{"compound": "amorphous Y1O1.09N0.27 on monolayer MoSe2", "method": "ML-r²SCAN with hybrid band edges", "remark": "a learned potential made the glass; this method failed a lab check", "conduction band step from MoSe2 to Y1O1.09N0.27 [eV]": 2.5}
{"compound": "amorphous SiO2/HfO2 with a mixed-oxide dipole layer (50% Be, 50% Ge)", "method": "ML-r²SCAN", "remark": "a learned potential made the glass; this method failed a lab check; the HfO2 is largely crystalline", "threshold voltage shift [V]": 0.09}